# Estimates from a network trained on simulations for known or invented materials

Crystal & Space group & Case & Theory & Remark & (+/0) charge transition level above the VBM [eV] \\
\hline
C$_{8}$H$_{12}$I$_{2}$O$_{4}$ & P2$_{1}$/c & vacant H site & ML-HSE06 & further charges may be stable & 1.2 \\
ZrNO$_{4}$ & P2$_{1}$/m & N interstitial & ML-r2SCAN with HSE06 band edges & further charges may be stable & 2.0 \\
SnO2 & P42/mnm & Pt on O's site & ML-r2SCAN with HSE06 band edges & further charges may be stable & 2.0 \\
wurtzite-stannite Cu$_{2}$CdSiS$_{4}$ & - & Y dopant on a Cd site & ML-HSE06 & further charges may be stable & 2.1 \\
Na$_{14}$Cd$_{2}$O$_{9}$ & P-3 & vanadium dopant on a Cd site & ML-HSE06 & further charges may be stable & 2.8 \\
SrMoO4 & P21/c & Ba on Sr's site & ML-r2SCAN with HSE06 band edges & further charges may be stable & 1.1 \\
CoHf2O11Pb3U & R-3, No. 148 & oxygen vacancy (V(O)) & ML-DD-RSH-CAM & further charges may be stable & 3.1 \\
Ag$_{2}$ZnSnTe$_{4}$ & I-4 & Al dopant on a Zn site & ML-DD-RSH-CAM & further charges may be stable & 1.0 \\